Task: estimate the ML-r²SCAN result for MoV5C3 in C2/m.
Answer: colour CIELAB (L*) 79

Task: estimate the ML-r2SCAN+rVV10 result for PtLa3NTe in P2_1/m.
Answer: colour CIELAB (L*) 57

Task: estimate the ML-r²SCAN result for Ru6MgAs in P4/mmm.
Answer: colour CIELAB (L*) 86

Task: estimate the ML-r²SCAN result for Ca4NbO4 in I4/mmm.
Answer: colour CIELAB (L*) 65